# Output of a DFT surrogate for possibly hypothetical materials

[ML-DFT-r2SCAN] Cd₅OSe₄ (I-4m2), temp. 300 K: monoisotopic lattice thermal conductivity = 2.92 W/(m·K)
[ML-r2SCAN+rVV10] Ba₃Ag₆Ge₃S₁₃(011) slab (P1): specific surface energy = 0.54 J m⁻²
[ML-DFT-r2SCAN] interface between Nb₃In and GaN(0001): interface energy E_int = 0.35 J m⁻²
[ML-DFT-PBEsol] La₃Ni₂As₂N₃(110) slab (I4/mmm): specific surface energy = 0.99 J m⁻²